Estimates, from a fitted model

Columns: ML-estimated Debye temperature [kelvins]; ML-estimated melting point T_m [K]; ML-estimated formation enthalpy [eV/atom]
NdSb0.7Te1.3: 216, 1700, -1.37
DyCoC: 359, 1900, -0.44
Fm-3m Ni0.49Ba0.51O: 290, 1800, -2.10
Sc3HoB: 317, 1500, -0.31
Ga3AsSb2: 291, 1100, -0.27
SnPbSeS: 186, 1000, -0.50
Mg4Te7As6: 225, 980, -0.48
BaPt2Al9: 371, 1600, -0.58
Ru2MgGe: 416, 1800, -0.31
TmGa2Os2: 263, 1900, -0.41
Dy4Co2Zn0.1Ge3.9N0.97: 327, 1700, -0.90
KSi3H3Br3ClO3: 184, 410, -1.47
Mn4Pr3Mg4: 236, 1000, -0.09
orthorhombic Dy0.05La0.95Cu0.4Te2 (Pbcm, #57): 213, 1600, -1.37
Fm-3m HfTiMoC3: 665, 3000, -0.76
Ca4.3Ni9.7As7: 315, 1500, -0.68